Predictions of a model fitted to DFT for possibly hypothetical materials:

Calculations on amorphous Zr₀.₇₂Y₀.₁₆La₀.₁₂O₁.₈₆ with ML-r²SCAN+rVV10 (remark: a learned potential made the glass) yield an E_form of -3.7 eV/atom. With ML-r²SCAN+rVV10, we obtain for amorphous Si₀.₃₃C₀.₆₇ (mass density 2.342 g cm⁻³) (remark: a learned potential made the glass) an E_form of 0.5 eV/atom. With ML-r²SCAN+rVV10, we obtain for amorphous In₀.₅Zn₀.₂₇Sn₀.₂₃O₁.₄₈ (remark: a learned potential made the glass) an E_form of -1.7 eV/atom. Calculations on melt-quenched amorphous (MgO)₀.₇₀₁(Al₂O₃)₀.₂₉₉ with ML-r²SCAN+rVV10 (remark: a learned potential made the glass) yield an E_form of -3.1 eV/atom.